Rough figures, taken from calculations and perturbed at random.

Evaluating the complex binding energy (p-type limit, E_F = E_v, positive if bound) for the phosphorus-vacancy pair (P_Si–V_Si) in 4H-SiC (remark: P_Si–v_Si(+1) can rearrange into a lower defect; P_Si–v_Si can rearrange into a lower defect; v_Si can rearrange into a lower defect) with approximate HSE06 gives about 0.30 eV.
The approximate HSE06 functional places the complex binding energy (E_F = E_v + E_g/2, positive if bound) for F on O's site next to Ga on Zr's site in monoclinic ZrO2 (P21/c) at 0.80 eV.
The approximate PBE0 functional places the complex binding energy ((Ga_Zr–La_Zr)⁰ formed from Ga_Zr⁰ + La_Zr⁰, positive if bound) for the gallium-lanthanum pair (Ga_Zr–La_Zr) in monoclinic ZrO₂ (P2₁/c) (remark: the host may rearrange around Ga_Zr–La_Zr(0)) at 2.1 eV.
The complex binding energy ((Ca_Al–La_Al)⁰ formed from Ca_Al⁰ + La_Al⁰, positive if bound) that approximate HSE06 assigns to Ca on Al's site next to La on Al's site in alpha-Al2O3 (R-3c) is about 0.47 eV.
For the complex binding energy ((F_O–Sc_Zr)⁺¹ formed from F_O⁺¹ + Sc_Zr⁰, positive if bound) for F on O's site next to Sc on Zr's site in monoclinic ZrO2 (P21/c), the approximate HSE06 value is 0.5 eV.
Note on the aluminum-fluorine pair (Al_Si–F_O) in zircon-type HfSiO₄: complex binding energy ((Al_Si–F_O)⁺¹ formed from Al_Si⁰ + F_O⁺¹, positive if bound) with approximate HSE06 is 0.88 eV.
With exchange and correlation described by approximate HSE06, the complex binding energy ((Ge_Al–La_Al)⁻¹ formed from Ge_Al⁻¹ + La_Al⁰, positive if bound) for the germanium-lanthanum pair (Ge_Al–La_Al) in alpha-Al₂O₃ (R3̄c) is 0.5 eV.
The table lists the approximate HSE06 complex binding energy ((Mg_Ga–Fᵢ)⁻² formed from Mg_Ga⁻¹ + Fᵢ⁻¹, positive if bound) for the magnesium-fluorine pair (Mg_Ga–Fᵢ) in hexagonal GaN (remark: Mg_Ga–F_i can rearrange into a lower defect; F_i can rearrange into a lower defect) as about -0.1 eV.
For reference, the approximate r2SCAN complex binding energy ((Sb_Si–Nᵢ)⁺² formed from Sb_Si⁺¹ + Nᵢ⁺¹, positive if bound) for Sb on Si's site next to interstitial N in diamond cubic Si (Fd-3m) is -0.36 eV.
